Estimates from a network trained on simulations (not simulated directly):

crystal & symmetry & method & reflectance at 550 nm [%] \\
\hline
Ni3Mo12PdRh8 & C2/m, #12 & ML-DFT (r2SCAN) & 66 \\
Sc6Ag5Sn & Immm, #71 & ML-DFT (r2SCAN) & 40 \\
Ca2Al3Ge & Fmmm, #69 & ML-DFT (r2SCAN) & 51 \\
LaY4ZnIn4Pd & P4/mmm, #123 & ML-DFT (r2SCAN) & 56 \\